Estimated by a model fitted to DFT

monoclinic HfO2, nearest-neighbor pair of a nitrogen atom at an interstitial site and lanthanum replacing a hafnium atom / ML-predicted HSE06 (remark: shallow levels aren't counted) / 0/-1 level, VBM-referenced: 2.84 eV
wurtzite AlN [P63mc], Se on N's site next to Y on Al's site / ML-estimated HSE06 (remark: shallow levels aren't counted) / 0/-1 level relative to the VBM: 5.55 eV
HfZrO4 [Pc], N on O's site next to P on Zr's site, an ordered alloy / surrogate HSE06 / binding energy (attraction positive) for N_O(+1) + P_Zr(+1) → N_O–P_Zr(+2): 1.23 eV
3C-SiC, -2 state of F_Si + V_Si complex / estimated HSE06 / activation energy for migration: 5.45 eV
2H-WSe2 [P63/mmc], Ti substituting for W and Ge on the W sublattice on neighbouring sites / surrogate HSE06 / binding energy (Fermi level at mid-gap): -0.25 eV
wurtzite ZnO [P63mc], nearest-neighbor pair of substitutional Zr on the Zn sublattice and Re in place of one Zn atom / ML-predicted HSE06 / reaction energy gain for Re_Zn(+2) + Zr_Zn(+2) → Re_Zn–Zr_Zn(+4): -1.59 eV
monoclinic ZrO2 [P21/c], complex of the O vacancy and a vacant O site / ML-HSE06 / binding energy with the Fermi level at the conduction band's bottom: 0.21 eV
zinc-blende BN, Al on B's site next to Zn on B's site / surrogate HSE06 / complex binding energy with E_F at the conduction band's bottom: -0.29 eV
wurtzite GaN, extra, interstitial gallium atom paired with a hydrogen interstitial / surrogate HSE06 (remark: shallow levels aren't counted) / location of ε(+2/0) above the valence band edge: 2.55 eV
β-Ga2O3 [C2/m], Li_Ga-Ni_i complex / ML-HSE06 (remark: shallow levels aren't counted) / (0/-1) level measured from the valence band maximum: 3.65 eV
InGaZnO4 [P2/m], As occupying one In site as a nearest neighbour of K occupying one Zn site, an ordered alloy / estimated HSE06 / binding energy for E_F pinned at mid-gap: 0.98 eV
bixbyite Y2O3, C_O substitution paired with substitutional gallium on the yttrium sublattice / ML-predicted HSE06 (remark: shallow levels aren't counted) / E(+6/+4) − E_VBM: 1.94 eV
rutile GeO2, substitutional aluminum on the germanium sublattice paired with zirconium substituting for germanium / estimated HSE06 (remark: shallow levels aren't counted) / (0/-1) level measured from the valence band maximum: 0.33 eV
zinc-blende SiGe [F-43m], C_Si-C_i pair, an ordered alloy / ML-estimated HSE06 (remark: shallow levels aren't counted) / transition level above valence band (0/-1): 0.91 eV
W [Im-3m], Mn substituting W and migrating via a W vacancy, bcc / ML-r2SCAN / rate-limiting migration barrier: 1.96 eV
bixbyite In2O3 [Ia-3], interstitial O in the first coordination shell of Mg on the In sublattice / estimated HSE06 / binding energy (positive if they attract) (Mg_In(0) + O_i(+1) → Mg_In–O_i(+1)): 1.58 eV
zinc-blende AlAs, S(i) carrying total charge +2 / ML-estimated HSE06 / migration barrier: 1.46 eV
CdTe [F-43m], interstitially diffusing Mn in the +2 charge state, zinc-blende / ML-estimated r2SCAN / migration energy: 0.5 eV
Pt [Fm-3m], Pt-site Zn with an adjacent Pt vacancy, fcc / ML-r2SCAN / hopping barrier for long-range diffusion: 1.33 eV
hafnon, HfSiO4, diffusing Ti interstitials with charge +3 / estimated r2SCAN / migration barrier: 0.62 eV
Si2N2O [Cmc21], extra, interstitial Ni atom beside Sc replacing a Si atom / surrogate HSE06 / pair binding energy for a Fermi level at the valence band's top: 1.14 eV
θ-Al2O3, interstitial Mn in the first coordination shell of one Li atom in an interstitial position / estimated HSE06 / energy gain upon Li_i(+1) + Mn_i(+2) → Li_i–Mn_i(+3): -0.92 eV
tetragonal rutile SnO2, nearest-neighbor pair of a H interstitial and C substituting for O / ML-HSE06 (remark: shallow levels aren't counted) / E(+5/+3) − E_VBM: 0.97 eV
rock-salt MgO, Hf on Mg's site next to Ti on Mg's site / ML-estimated HSE06 (remark: shallow levels aren't counted) / position of the +2/+1 level above the VBM: 5.17 eV